At the ML-DFT-r2SCAN level, Ta2Sc5Mn (space group P-62m) shows a formation energy of 0.1 eV/atom.

According to ML-DFT-r2SCAN, Ta4Er3LaO16 (space group Cc, no. 9) has a formation energy of -3.6 eV/atom.

According to ML-DFT-r2SCAN, Mn3Lu4O12 (space group P-1, no. 2) has a formation energy of -3.0 eV/atom.

At the ML-DFT-r2SCAN level, ThY3Ge3 (space group R3c, no. 161) shows a formation energy of -0.9 eV/atom.

At the ML-r²SCAN+U level, LaCu3AlTc3O12 (space group P2/c) shows a formation energy of -2.0 eV/atom.

According to ML-DFT-r2SCAN, InHgBa3 (space group Pmc21, no. 26) has a formation energy of -0.4 eV/atom.

According to ML-DFT-r2SCAN, Ag2FrPSe3S (space group Ama2, no. 40) has a formation energy of -0.5 eV/atom.

At the ML-DFT-r2SCAN level, Ca8Y5Mg4Zn12 (space group I-42m) shows a formation energy of -0.2 eV/atom.